Predictions of a model fitted to DFT for known or invented materials:

* Fe3Pt5 (space group C2): ML-r2SCAN meta-GGA free-carrier plasma frequency 4.1 eV
* ordered In<sub>0.25</sub>Ga<sub>0.75</sub>As (space group P-43m, no. 215), nickel on the gallium site (Ni<sub>Ga</sub>), in the growth that favours it most: ML-r2SCAN+rVV10 with HSE06 band edges (remark: further charges may be stable) midgap formation energy 1.2 eV
* C<sub>4</sub>H<sub>14</sub>CdCl<sub>2</sub>N<sub>2</sub>O<sub>5</sub>S (space group P2<sub>1</sub>, no. 4): ML-r2SCAN+rVV10 bulk modulus 24 GPa
* LaAlO<sub>3</sub>/AgTaO<sub>3</sub> interface on a (001) SrTiO<sub>3</sub> substrate: an ML model of a dielectric-dependent hybrid with spin–orbit coupling (remark: this method failed a lab check) valence band step from AgTaO<sub>3</sub> to LaAlO<sub>3</sub> -0.6 eV
* ZrOS (space group P2<sub>1</sub>3, no. 198), magnesium interstitial (Mg<sub>i</sub>), in the growth that favours it most: ML-r2SCAN with HSE06 band edges (remark: further charges may be stable) midgap formation energy 2.5 eV
* YC (space group Cc, no. 9): ML-r2SCAN meta-GGA electrical resistivity at 300 K 89 μΩ-cm
* YGa<sub>12</sub>(100) surface (space group Pbam, no. 55): ML-RPBE DFT (RPBE) adsorption energy for N* 0.1 eV
* Cs<sub>5</sub>NaTi<sub>2</sub>O<sub>7</sub>(101) surface (space group P-1, no. 2): ML-r2SCAN meta-GGA ionisation energy 3.3 eV